Estimates, from a fitted model

# ML-estimated thermal conductivity [W/(m K)]; ML-estimated formation enthalpy [eV atom⁻¹]; ML-estimated characteristic Debye temperature [K]
F3 K2 Rb1: 2.4 -2.93 287
Br5 Mg1 Ru1: 1.1 -0.93 150
Ba6 Ge1 O17 W2 Y2: 1.7 -3.10 372
Ga2 Ge3 N10 Sr6: 2.9 -0.80 394
Ag1 Cr5 S8: 2.4 -0.82 316
Br1 H4 K1 O2: 1.3 -1.25 243
CuH3.18Li2.82O7S: 2.3 -1.63 450
As2 Eu1 Na4: 1.7 -0.78 250
Ga4 Se7 Sr1: 0.70 -1.04 226
Sn3Ir: 9 -0.30 252
GaSb0.9Bi0.1: 9 -0.19 257
I1 Nd1 Te1: 1.1 -1.66 150
Ba0.9La0.001F2.1: 3.5 -3.99 273
Cd1 Sb2 Si1: 4.7 -0.03 223
In0.539Nb3Te2Al2: 3.9 -0.45 269
Bi2 In1 Li3: 2.0 -0.44 183
B3 Er1 O12 Ru1 Sr4: 2.0 -2.97 425
Na0.5K0.5SrP: 1.4 -0.93 286
Ca3 Gd1 O6 Yb1: 2.7 -3.53 437
Cd0.82Be0.18Te: 1.7 -0.48 172
H1 O1 Sb1 Se1: 1.6 -0.67 185
Bi2 Ca1 Sr2: 1.2 -1.01 178
KC0.85N0.15: 1.7 -0.11 222
Dy1 Pd4 Sb2: 9 -0.80 201
Eu3 F26 Li14 Y2: 2.3 -3.64 438
Hf3Mn3Sb4: 5.2 -0.48 261
BeAl1.9Cr0.1O4: 19 -3.36 999
Hf1 Rh1 Sb1: 10 -1.03 297
Nd2 O13 Sr4 Te3: 1.1 -2.61 303
Ag3 K1 S2: 0.47 -0.50 190
O14 Pr4 Si1 Zr3: 1.6 -3.76 475
Ag1 P2 Y1 [No. 67]: 16 -0.87 343